1. FeKP [P4/nmm], Fe and K on each other's sites, charge: 0: ML-r²SCAN formation energy of a close antisite pair 3.98 eV
2. LiV4Co2GeO12 [P3m1], Li and V on each other's sites, charge: 0: ML-r²SCAN formation energy of a close antisite pair 0.98 eV
3. Ni<sub>2</sub>MgGe [Fm-3m], Mg_Ni–Ni_Mg double antisite, charge: 0: ML-r²SCAN formation energy of a close antisite pair 1.22 eV
4. strontium metavanadate [C2/m], paired Sr-on-V and V-on-Sr antisites, charge: 0: ML-r²SCAN formation energy of a close antisite pair 4.50 eV
5. CaCeCoVO6 [Pc], Co and V on each other's sites, charge: 0: ML-r²SCAN+U formation energy of a close antisite pair 0.75 eV
6. K<sub>2</sub>GeP<sub>4</sub> [Pnma], K_Ge–Ge_K double antisite, charge: 0: ML-r²SCAN formation energy of a close antisite pair 3.03 eV
7. Mg<sub>3</sub>P<sub>2</sub>Se<sub>8</sub> [P-4n2], P_Se–Se_P double antisite, charge: 0: ML-r²SCAN formation energy of a close antisite pair 3.57 eV
8. Mg<sub>3</sub>La<sub>8</sub> [C2/m], Mg_La–La_Mg double antisite, charge: 0: ML-r²SCAN formation energy of a close antisite pair 0.21 eV
9. RuV<sub>12</sub>Nb<sub>8</sub>N<sub>3</sub> [C2/m], paired Ru-on-V and V-on-Ru antisites, charge: 0: ML-r²SCAN formation energy of a close antisite pair 0.18 eV
10. hardystonite (ZnCa<sub>2</sub>Si<sub>2</sub>O<sub>7</sub>), Si_Zn–Zn_Si double antisite, charge: 0: ML-r²SCAN formation energy of a close antisite pair 1.58 eV
11. WSi<sub>4</sub> [I4/m], Si_W–W_Si double antisite, charge: 0: ML-r²SCAN formation energy of a close antisite pair 3.10 eV
12. In<sub>2</sub>Ni [Fm-3m], In_Ni–Ni_In double antisite, charge: 0: ML-r²SCAN formation energy of a close antisite pair 2.31 eV